Estimates for ideal, clean interfaces

Formula  Method  Remark  Result
tetragonal Y₂BiO₂ (001)/Cu3Au-type NbIr₃ (111) junction  surrogate r2SCAN+rVV10  -  interface separation energy 3.1 J/m2
orthorhombic SrZnO₂ (001)/trigonal Tm₂O₂S (0001) junction  surrogate r2SCAN+rVV10  -  interface separation energy 1.52 J/m2
P6/mmm YGa2(10-11) on Pnma TiB(101)  surrogate r2SCAN+rVV10  -  interface separation energy 3.05 J/m2
trigonal Si₃N₄ (101̄0)/orthorhombic PrScO₃ (001) junction  surrogate r2SCAN+rVV10  -  interface separation energy 3.03 J/m2
orthorhombic Sr₂Si (100)/cubic Sc₂O₃ (100) junction  surrogate r2SCAN+rVV10  -  interface separation energy 1.8 J/m2
cubic perovskite KMgH₃ (100)/cubic Cu₃NbSe₄ (100) junction  surrogate r2SCAN+rVV10  -  interface separation energy 0.71 J/m2
I4/m Nb5Se4(100) on P21/c Ba3As14(010)  surrogate r2SCAN+rVV10  this method failed a lab check: work of separation  interface separation energy 0.89 J/m2
orthorhombic ScGe (001)/hexagonal Ti₂AlC (0001) junction  surrogate r2SCAN+rVV10  -  interface separation energy 3.18 J/m2
cubic ThN (100)/orthorhombic WTe₂ (001) junction  surrogate r2SCAN+rVV10  -  interface separation energy 1.24 J/m2
cubic SrMg (110)/CuAu-type NbIr (110) junction  surrogate r2SCAN+rVV10  -  interface separation energy 2.41 J/m2
Ca(001) on YVO4(110) (zircon structure)  surrogate r2SCAN+rVV10  this method failed a lab check: a work of adhesion's change between two substrates  work of interfacial separation per unit area 1.33 J/m2
Pd (111)/rock salt-structured KBr (001)  surrogate r2SCAN+rVV10  this method failed a lab check: a work of adhesion's change between two substrates  work of interfacial separation per unit area 0.59 J/m2
Im-3m Ta(110) on I41md NbP(001)  surrogate r2SCAN+rVV10  -  interface separation energy 4.87 J/m2
Cmcm YSi(001) on Pm-3m CoAl(110)  surrogate r2SCAN+rVV10  -  interface separation energy 2.71 J/m2
tetragonal Fe₂B (101)/orthorhombic Pd₃S (111) junction  surrogate r2SCAN+rVV10  -  interface separation energy 3.04 J/m2
orthorhombic IrSi (101)/tetragonal Ba₂Nb₅O₉ (001) junction  surrogate r2SCAN+rVV10  -  interface separation energy 1.73 J/m2